ML-r²SCAN+rVV10 gives the palmierite-type Ba3V2O8(01-12)/hexagonal Li3P(10-11) interface, lattice match 3 (remark: this method failed a lab check) a work of separation W_sep of 0.91 J m⁻².

ML-r²SCAN+rVV10 gives the fluorite ThO2(111)/tetragonal ZnCN2(100) interface (remark: this method failed a lab check) a work of separation W_sep of 0.91 J m⁻².

ML-r²SCAN+rVV10 predicts that the hexagonal Nb4AlC3(0001)/cubic MgAg(111) interface (remark: this method failed a lab check) has a work of separation W_sep of 2.88 J m⁻².

ML-r²SCAN+rVV10 predicts that Pnma Ca2SiO4(100) on R-3c AlF3(10-14) (remark: this method failed a lab check) has a work of separation W_sep of 1.37 J m⁻².

ML-r²SCAN+rVV10 gives the trigonal ZrTe2(0001)/tetragonal Ca2ZnN2(110) interface (remark: this method failed a lab check) a work of separation W_sep of 0.52 J m⁻².

ML-r²SCAN+rVV10 gives the pyrite-type CuS2(100)/hexagonal MoTe2(0001) interface (remark: this method failed a lab check) a work of separation W_sep of 0.37 J m⁻².

ML-r²SCAN+rVV10 gives R-3m PtCoO2(0001) on Fm-3m TiC(100) (remark: this method failed a lab check) a work of separation W_sep of 4.97 J m⁻².

ML-r²SCAN+rVV10 gives the orthorhombic Cu2GeTe3(010)/rhombohedral Ca2AsI(10-14) interface (remark: this method failed a lab check) a work of separation W_sep of 0.56 J m⁻².

ML-r²SCAN+rVV10 gives the A15 Cr3Si(100)/tetragonal NbP(001) interface (remark: this method failed a lab check) a work of separation W_sep of 4.56 J m⁻².

ML-r²SCAN+rVV10 predicts that the orthorhombic Pd3Te2(010)/cubic ScF3(100) interface (remark: this method failed a lab check) has a work of separation W_sep of 0.36 J m⁻².

ML-r²SCAN+rVV10 predicts that the hexagonal Zr(0001)/orthorhombic RbO(011) interface (remark: this method failed a lab check) has a work of separation W_sep of 0.46 J m⁻².

ML-r²SCAN+rVV10 predicts that the hexagonal Ti2AlC(0001)/trigonal La2O3(0001) interface (remark: this method failed a lab check) has a work of separation W_sep of 2.21 J m⁻².